formula	symmetry	theory	maximum theoretical PV efficiency for a 0.5-micrometer-thick absorber (direct absorption only) [%]
Re2PCl13	P2_1/m	ML-r2SCAN+rVV10 shifted to the HSE06 gap	7.1